Task: estimate the ML model of the study of adsorption in HSE06 (starting from r²SCAN's structures) result for the (0001) facet of PtSe in R-3m, rhombohedral.
Answer: adsorption energy of CO by HSE06 -0.1 eV

Q: What does ML-r²SCAN+rVV10 give for In(101) on CoSi2(110) (fluorite structure) (remark: this method failed a lab check)?
A: The work of separation is 1.9 J/m².